Estimates for ideal, clean interfaces

According to ML-estimated r2SCAN+rVV10, R-3m Y2C(0001) on F-43m AlSb(110) (remark: this method failed a lab check: work of separation) has a work of separation of 1.9 J/m².
According to ML-estimated r2SCAN+rVV10, LaPb<sub>3</sub>(110) on top of K<sub>2</sub>PtS<sub>2</sub>(001) (remark: this method failed a lab check: work of separation) has a work of separation of 0.6 J/m².
At the ML-estimated r2SCAN+rVV10 level, Pbam Bi2Al4O9(100) on P213 RuSi(110) shows a work of separation of 0.6 J/m².
At the ML-estimated r2SCAN+rVV10 level, TiPtGe(110) on top of AgLaOS(001) shows a work of separation of 2.3 J/m².
According to ML-estimated r2SCAN+rVV10, HfSi<sub>2</sub>(010) on top of Ta<sub>2</sub>N(10-10) has a work of separation of 5.4 J/m².
At the ML-estimated r2SCAN+rVV10 level, TiB<sub>2</sub>(10-11) on top of HfB<sub>2</sub>(0001) shows a work of separation of 4.9 J/m².
According to ML-estimated r2SCAN+rVV10, KNiF<sub>3</sub>(100) on top of monoclinic Al<sub>2</sub>O<sub>3</sub>(100) has a work of separation of 1.6 J/m².
At the ML-estimated r2SCAN+rVV10 level, Pd(001) on CoSi2(110) (fluorite structure) (remark: this method has passed no lab check, and failed one on pairs that react) shows a work of separation of 4.2 J/m².
At the ML-estimated r2SCAN+rVV10 level, Er(0001) on top of Zr<sub>2</sub>Ni(101) shows a work of separation of 2.9 J/m².
At the ML-estimated r2SCAN+rVV10 level, P63/mmc BaAgP(0001) on Fm-3m Cs2TeBr6(111) shows a work of separation of 0.8 J/m².
At the ML-estimated r2SCAN+rVV10 level, I41/amd YSi2(001) on Immm Ti3B4(001) shows a work of separation of 3.1 J/m².
According to ML-estimated r2SCAN+rVV10, Fm-3m Li2S(110) on Pnma Sb2S3(100) has a work of separation of 0.4 J/m².
According to ML-estimated r2SCAN+rVV10, TbTe(100) on top of Li<sub>2</sub>Se(110) (remark: this method failed a lab check: work of separation) has a work of separation of 0.3 J/m².
At the ML-estimated r2SCAN+rVV10 level, Fm-3m HfO2(111) on F-43m SiC(111)A shows a work of separation of 2.5 J/m².
According to ML-estimated r2SCAN+rVV10, Pnma Pt2Ge3(001) on Pnma IrSi(011) has a work of separation of 2.9 J/m².
According to ML-estimated r2SCAN+rVV10, Ta<sub>2</sub>N(11-2-1) on top of MoB<sub>2</sub>(10-11) has a work of separation of 4.5 J/m².
At the ML-estimated r2SCAN+rVV10 level, P4mm PbTiO3(100) on R-3m Bi2Te2Se(0001) shows a work of separation of 0.4 J/m².
According to ML-estimated r2SCAN+rVV10, Al-terminated Ti<sub>2</sub>AlN(0001) with a NiAl(110) overlayer (remark: this method has passed no lab check, and failed one on pairs that react) has a work of separation of 3 J/m².
At the ML-estimated r2SCAN+rVV10 level, Sr(111) on HfSi2(111) (C49 structure) (remark: this method has passed no lab check, and failed one on pairs that react) shows a work of separation of 1.9 J/m².
According to ML-estimated r2SCAN+rVV10, Pd<sub>3</sub>S(111) on top of MoP(10-10) has a work of separation of 3 J/m².
According to ML-estimated r2SCAN+rVV10, TiW(111) [bcc (111)] on top of Na<sub>2</sub>PtO<sub>2</sub>(001) (remark: this method failed a lab check: work of separation) has a work of separation of 1.7 J/m².
According to ML-estimated r2SCAN+rVV10, Bi(0001) on Si-ended W5Si3(110) (W5Si3 structure) (remark: this method has passed no lab check, and failed one on pairs that react) has a work of separation of 0.8 J/m².
At the ML-estimated r2SCAN+rVV10 level, Ti<sub>2</sub>O(10-10) on top of AuBr(001) (remark: this method failed a lab check: work of separation) shows a work of separation of 2.2 J/m².
According to ML-estimated r2SCAN+rVV10, Cu<sub>2</sub>ZnGeTe<sub>4</sub>(100) on top of ZnIn<sub>2</sub>Se<sub>4</sub>(100) has a work of separation of 1 J/m².
At the ML-estimated r2SCAN+rVV10 level, ZrN(100) on top of RuSi(110) (remark: this method failed a lab check: work of separation) shows a work of separation of 2.7 J/m².
At the ML-estimated r2SCAN+rVV10 level, TiGa<sub>3</sub>(112) on top of GdScO<sub>3</sub>(110) (remark: this method failed a lab check: work of separation) shows a work of separation of 1.6 J/m².
At the ML-estimated r2SCAN+rVV10 level, P6/mmm ScB2(10-11) on Pm-3m TmMg(110) shows a work of separation of 2.8 J/m².
At the ML-estimated r2SCAN+rVV10 level, Co<sub>2</sub>MnSi(110) on top of cubic GaN(110) (remark: this method failed a lab check: work of separation) shows a work of separation of 2 J/m².
According to ML-estimated r2SCAN+rVV10, As<sub>2</sub>Se<sub>3</sub>(010) on top of SrMg<sub>2</sub>Bi<sub>2</sub>(0001) has a work of separation of 0.5 J/m².
According to ML-estimated r2SCAN+rVV10, Sb<sub>2</sub>Te<sub>2</sub>Se(0001) on top of Cu<sub>2</sub>ZnSiS<sub>4</sub>(010) has a work of separation of 0.3 J/m².
At the ML-estimated r2SCAN+rVV10 level, Cmcm CaPtO3(010) on I41/amd CaCrO4(101) shows a work of separation of 2 J/m².
According to ML-estimated r2SCAN+rVV10, Ni<sub>2</sub>Si(100) on top of Pt(100) has a work of separation of 4.5 J/m².